Learned estimates of DFT results (not first-principles results):

ML-DFT-r2SCAN gives In₄GaSn [C2/m, No. 12] a plasma energy of 7.8 eV.
ML-r2SCAN+rVV10 with HSE06 band edges gives V (110) on rock salt-structured KBr (001) an n-type barrier height of 1.1 eV.
ML-DFT-r2SCAN gives BaSrBiPbO₆ [F-43m, No. 216] an estimated electronic band gap of 0.0 eV.
ML-DFT-PBEsol gives the (101) surface of CaHgSb2 [I4/mmm] a surface energy σ of 0.5 J/m².
ML-DFT-r2SCAN predicts that the interface between crystalline MoZn and amorphous HfO₂ (remark: a learned potential made the glass) has an ideal work of separation with unrelaxed surfaces of 1.9 J/m².
ML-DFT-HSE06 gives K₂YScSe₄ [P2/m, No. 10] an estimated electronic band gap of 2.4 eV.
ML-DFT-r2SCAN predicts that Ba(AsF₆)F [P-1, No. 2] has an electron effective mass m* of 1.0 m_0.
ML-r2SCAN+rVV10 with HSE06 band edges predicts that the rhombohedral RbLuSe₂ (11-20)/hexagonal MoTe₂ (0001) interface, lattice match 2 has a band offset VBM(RbLuSe₂) − VBM(MoTe₂) of 0.0 eV.
ML-r2SCAN+rVV10 gives GaGeAs [Pmn2₁, No. 31] a bulk modulus of 73 GPa.
ML-r2SCAN+rVV10 gives the cubic ZnSe (110)/tetragonal PbTiO₃ (100) interface, lattice match 2 (remark: this method failed a lab check) a work of interfacial separation of 0.5 J/m².
ML-DFT-r2SCAN gives Ba6La6CuNi2O18 [P-1] a modulus of rigidity (G) of 44 GPa.
ML-r2SCAN+rVV10 predicts that Pb (001) on β-YF3-structured YF₃ (111) (remark: this method failed a lab check) has a work of separation (WoS) of 0.3 J/m².
ML-DFT-r2SCAN gives La35Sc7BMo3 [Cmcm] a plasma energy of 1.6 eV.
ML-DFT-r2SCAN predicts that TaNiAu₄O₁₀ [P-1, No. 2] has a valence-band hole effective mass of 3 m_0.
ML-DFT-HSE06 gives La₂MgHfO₆ [I-4m2, No. 119] an estimated electronic band gap of 5.5 eV.
ML-r2SCAN with HSE06's shift gives glassy AlCaSiON (36.6 at.% Al, 7.4 at.% Ca, 2.3 at.% Si, 26.8 at.% O and 26.8 at.% N) (remark: a learned potential made the glass; this method failed a lab check) an estimated optical band gap (Tauc) of 4.2 eV.
ML-r2SCAN+rVV10 with HSE06 band edges gives the cubic GdSb (100)/hexagonal WSe₂ (0001) contact (remark: this method failed a lab check; 4f levels left out) an n-type barrier height of 0.4 eV.
ML-DFT-r2SCAN predicts that Ga and Lu on each other's sites in LuGaO3 [Pnma] (charge: 0) has an energy required to interchange two atoms on nearby lattice sites of 2.4 eV.
ML-r2SCAN and r2SCAN+rVV10 gives K₂BaCaSb₂ [Pmc2₁, No. 26] a static dielectric constant ε0 of 13.
ML-DFT-r2SCAN predicts that a NaHgF₃(010) slab [Pnma, No. 62] (from the bulk band edges) has an ionization energy of 6.9 eV.
ML-DFT-HSE06 predicts that the point defect N_O in palladium selenite (PdSeO₃) [P2₁/m, No. 11] (remark: further charges may be stable) has a (-/0) thermodynamic transition level above the valence band edge of 1.5 eV.
ML-DFT-HSE06 gives double perovskite Sr₂CaReO₆ an estimated electronic band gap of 1.1 eV.
an ML model of a dielectric-dependent hybrid + SOC predicts that NaSbO₃/PbZr₀.₇₅Hf₀.₂₅O₃, (001) orientation, at the in-plane lattice constant of PrScO₃ (remark: this method failed a lab check) has a band offset VBM(NaSbO₃) − VBM(PbZr₀.₇₅Hf₀.₂₅O₃) of -1.3 eV.
ML-DFT-r2SCAN predicts that amorphous SiO₂/HfO₂ with a mixed-oxide dipole layer (75% P, 25% Nb) (remark: a learned potential made the glass; this method failed a lab check; the HfO2 is largely crystalline) has a Vt shift of -0.47 V.
ML-DFT-HSE06 predicts that a Mg₄Al₃GaO₁₀(010) slab [C2/c, No. 15] (from the bulk band edges) has an ionization energy of 7.3 eV.
ML-DFT-r2SCAN gives the Ni_In + In_Ni antisite pair in NiIn [P6/mmm, No. 191] (charge: 0) an energy required to interchange two atoms on nearby lattice sites of 2.5 eV.
ML-r2SCAN+rVV10 gives Pca21 Bi2MoO6(110) on R3m GeTe(11-20) (remark: this method failed a lab check) a work of interfacial separation of 0.5 J/m².
ML-DFT-r2SCAN predicts that Fe5PtSn2 [I4/mcm] has a modulus of rigidity (G) of 38 GPa.
ML-r2SCAN+rVV10 predicts that amorphous La68In23Ge9 oxide (remark: a learned potential made the glass) has an energy of formation ΔEf of -3.1 eV/atom.
ML-HSE06 + SOC gives GaAs₀.₂₅Sb₀.₇₅/Si₀.₉₃₇₅Ge₀.₀₆₂₅, (110) orientation, at the in-plane lattice constant of Si₀.₂₅Ge₀.₇₅ (remark: this method failed a lab check) a band offset VBM(GaAs₀.₂₅Sb₀.₇₅) − VBM(Si₀.₉₃₇₅Ge₀.₀₆₂₅) of 1.0 eV.
an ML model of a dielectric-dependent hybrid + SOC gives La₀.₅Bi₀.₅Al₀.₇₅In₀.₂₅O₃/K₀.₅Ag₀.₅SbO₃, (001) orientation, at the in-plane lattice constant of KTaO₃ (remark: this method failed a lab check) a band offset VBM(La₀.₅Bi₀.₅Al₀.₇₅In₀.₂₅O₃) − VBM(K₀.₅Ag₀.₅SbO₃) of -0.1 eV.
ML-r2SCAN+rVV10 gives glassy tin indium zinc strontium oxide (Sn₀.₃₅In₀.₂₉Zn₀.₂Sr₀.₁₆O₁.₄₉₅) (remark: a learned potential made the glass) an energy of formation ΔEf of -1.9 eV/atom.